Estimated by a model fitted to DFT

ML-predicted HSE06 run on Si2N2O (Cmc21), interstitial ruthenium diffusion, orthorhombic, charge 0 finished: energy barrier for diffusion (excluding formation) = 0.71 eV